crystal  space group  method  ε(0)
ClRhSe  P6322  ML-r2SCAN and r2SCAN+rVV10  11
Ca4Zr4AlHO13  P-1  ML-r²SCAN  20
Li3Nb3Al4Mo3O24  P21  ML-r²SCAN  14
AlCuPCS6  R3  ML-r²SCAN  9